Estimated by a model fitted to DFT

crystal & symmetry & system & theory & remark & result \\
\hline
SnO2 & P42/mnm & interstitial Ga diffusion, rutile, charge +1 & ML-predicted HSE06 & - & hopping barrier for long-range diffusion 0.48 eV \\
4H-CSi & - & Si-site vanadium complexed with Si-site W & ML-estimated HSE06 hybrid DFT & - & E$_{bind}$ (positive = bound) for (vanadium$_{\mathrm{Si}}$-W$_{\mathrm{Si}}$)[+2] formed from vanadium$_{\mathrm{Si}}$[0] + W$_{\mathrm{Si}}$[+2] 0.22 eV \\
alpha-Ge & - & substitutional bismuth on the germanium sublattice paired with a vacancy on the germanium site & surrogate HSE06 & - & binding energy (positive if they attract) (Fermi level at the valence band's top) 1.16 eV \\
hafnon (HfSiO4) & - & substitutional Sr on the Hf sublattice beside a Mg atom occupying a Si site & ML-HSE06 & shallow levels aren't counted & ε(-2/-3) above the valence band maximum 2.52 eV \\
GaN & P63mc & N-site Br with an adjacent N vacancy with charge +3, wurtzite & ML-predicted HSE06 & - & migration barrier 4.13 eV \\
monoclinic HfO2 & - & extra, interstitial manganese atom beside a hydrogen atom at an interstitial site & ML-HSE06 & - & binding energy of the +1 complex 0.33 eV \\
monoclinic ZrO2 & - & one P atom in place of a host O atom adjacent to Mg occupying one Zr site & ML-predicted HSE06 & - & pair binding energy for a Fermi level at mid-gap 2.57 eV \\
InGaZnO4 & P2/m & nearest-neighbor pair of a Ga_i interstitial and substitutional Ga on the Zn sublattice, an ordered alloy & ML-HSE06 & shallow levels aren't counted & transition level below conduction band (+4/+2) 1.03 eV \\